Machine-learning estimates, not calculations

GaN, Re replacing Ga next to Mn replacing Ga / surrogate DFT-HSE06 (remark: shallow levels aren't counted) / transition level above valence band (+3/+2): 0.07 eV
baddeleyite-type HfO₂, Li interstitial defect next to Re replacing Hf / estimated DFT-HSE06 (remark: shallow levels aren't counted) / transition level above valence band (+1/0): 4.45 eV